All results below come from a machine-learned surrogate that estimates what the named method would give; none is a calculation or measurement. Some random noise has been added.

Result for a single manganese interstitial at the Nb₅Si₃/SiGe(001) interface (remark: an idealized interface), ML-estimated r2SCAN level, bulk-to-interface transfer energy (dopant energy at the best interface site minus that in the semiconductor): -3.3 eV.
The binding energy (positive if they attract) (between neutral defects) obtained with ML-estimated HSE06 for a pair made of a S-on-O substitution and a Bi-on-O substitution in tetragonal GeO2 is about 0.2 eV.
We report the ML-estimated r2SCAN interface segregation energy for the chlorine interstitial at the interface that Ge(001) forms with Ta₅Si₃ (remark: an idealized interface) as about -2.6 eV.
The pair binding energy (positive = bound) for neutral defects obtained with ML-estimated HSE06 for Ge on B's site next to Sb on As's site in cubic BAs (F-43m) is about 0.1 eV.
ML-estimated r2SCAN predicts the interface segregation energy (referenced to the dopant inside the semiconductor, negative if the best interface site attracts it) for the aluminum interstitial at the buried interface of SiO₁.₂₂N₀.₅₂-covered Si(001) (remark: an idealized interface; a learned potential made the glass) to be -1.5 eV.
With the ML-estimated HSE06 functional, the trap binding energy (last interstitial only, all species neutral, positive if trapped) for platinum at an interstitial site trapped by the vacancy-centred Te3V cluster in diamond-cubic germanium (Fd-3m) works out to 1.9 eV.
For a system consisting of C on F's site next to interstitial Ag in CaF2 (Fm-3m), the ML-estimated HSE06 association energy (neutral pair from neutral constituents, energy cost of separating the pair) is about 4.6 eV.
Applied to the Ca(001)/B-ended ZrB₂(0001) boundary decorated with chlorine at 1 monolayer coverage (remark: not checked against measurements), ML-estimated r2SCAN gives the relaxed film-substrate work of separation as 2.8 J/m².
Based on ML-estimated HSE06, the pair binding energy (positive means attraction) for neutral pair from neutral constituents for a Zr$_{\mathrm{i}}$-C$_{\mathrm{P}}$ pair in zinc-blende GaP is estimated at about 2.71 eV.
The ML-estimated HSE06 complex binding energy (neutral pair from neutral constituents, > 0 is attractive) for the Cu–Fe complex (Cu$_{i}$–Fe$_{Ge}$) in germanium (Ge) is 1.66 eV.
With exchange and correlation described by ML-estimated HSE06, the interstitial trapping energy (energy before capture minus energy after, neutral charge states throughout) for the complex formed when one oxygen atom in an interstitial position joins a vacancy whose nearest neighbours include two Ge in Si is about 2.84 eV.
For the Re-Nb pair (Re_Ge–Nb_i) in α-Ge, the binding energy (positive if they attract) (between neutral defects) at the ML-estimated HSE06 level of theory is 2.3 eV.
We consider Ir(111) on Al-ended Ti₃AlC₂(0001) with 2/3 ML of oxygen between them (remark: not checked against measurements), for which the ML-estimated r2SCAN relaxed film-substrate work of separation is about 3.23 J/m².
